Machine-learning estimates, not calculations

Within estimated DFT (r2SCAN), Lu diffusing interstitially in wurtzite GaN (space group P63mc) (q = +3) is found to have a migration barrier of 1.47 eV.
A vacancy of O next to interstitial Li in β-Ga2O3 (space group C2/m) was studied in ML-hybrid DFT (HSE06) (remark: shallow levels aren't counted), where its (3+/+) thermodynamic transition level above the valence band edge equals 2.39 eV.
The Li_i–Sb_Si complex in diamond cubic Si (space group Fd-3m) was studied in ML-estimated hybrid DFT (HSE06) (remark: shallow levels aren't counted), where its (2+/0) thermodynamic transition level above the valence band edge equals 0.99 eV.
The N_O–Lu_Hf complex in monoclinic HfO2 was studied in ML-predicted hybrid DFT (HSE06) (remark: shallow levels aren't counted), where its (+/2-) thermodynamic transition level above the valence band edge equals 2.08 eV.
The W_Ge–Ni_Ge complex in hexagonal GeO2 was studied in surrogate hybrid DFT (HSE06), where its pair binding energy for Ni_Ge⁻ + W_Ge²⁺ ⇌ (Ni_Ge-W_Ge)⁺ (positive means attraction) equals 1.86 eV.
Si on O's site next to Ta on Zr's site in monoclinic ZrO2 (space group P21/c) was studied in ML-predicted hybrid DFT (HSE06), where its pair binding energy for Si_O²⁻ + Ta_Zr⁺ ⇌ (Si_O-Ta_Zr)⁻ (positive means attraction) equals 1.09 eV.
Within ML-predicted hybrid DFT (HSE06), O on N's site next to interstitial Na in h-BN (space group P63/mmc) (remark: shallow levels aren't counted) is found to have a (0/-) thermodynamic transition level above the valence band edge of 5.49 eV.
The Y_In–Y_In complex in bixbyite In2O3 (space group Ia-3) was studied in estimated hybrid DFT (HSE06), where its pair binding energy for Y_In⁰ + Y_In⁰ ⇌ (Y_In-Y_In)⁰ (positive means attraction) equals -0.02 eV.
Within estimated hybrid DFT (HSE06), the Cd_Al–B_Al complex in cubic AlAs is found to have a pair binding energy for neutral pair from neutral constituents (positive means attraction) of 0.13 eV.
The In_Zr–B_Zr complex in ZrHfO4 (space group Pc) (ordered alloy structure) was studied in surrogate hybrid DFT (HSE06), where its pair binding energy for B_Zr⁺ + In_Zr⁰ ⇌ (B_Zr-In_Zr)⁺ (positive means attraction) equals 1.16 eV.
Within ML-estimated hybrid DFT (HSE06), the Sn_La–B_La complex in hexagonal La2O3 (space group P-3m1) is found to have a pair binding energy for B_La³⁺ + Sn_La⁺ ⇌ (B_La-Sn_La)⁴⁺ (positive means attraction) of 0.37 eV.
Cl on O's site next to interstitial N in rutile SnO2 (space group P42/mnm) was studied in ML-hybrid DFT (HSE06) (remark: shallow levels aren't counted), where its (2+/+) thermodynamic transition level above the valence band edge equals 1.45 eV.
Within surrogate hybrid DFT (HSE06), the I_O–Ca_Y complex in C-type Y2O3 is found to have a pair binding energy for Fermi level in the middle of the gap (positive means attraction) of 0.83 eV.
The Hf_Ga–B_Ga complex in GaSb-I was studied in ML-hybrid DFT (HSE06), where its pair binding energy for B_Ga⁰ + Hf_Ga⁺ ⇌ (B_Ga-Hf_Ga)⁺ (positive means attraction) equals 0.05 eV.
The Li_i–C_Si complex in α-quartz SiO2 was studied in ML-hybrid DFT (HSE06), where its pair binding energy for neutral pair from neutral constituents (positive means attraction) equals 1.89 eV.
B migration by the vacancy mechanism in ZrN (space group Fm-3m) (rock-salt, on Zr's site, paired with a vacancy of Zr) was studied in ML-estimated DFT (r2SCAN), where its migration barrier equals 2.86 eV.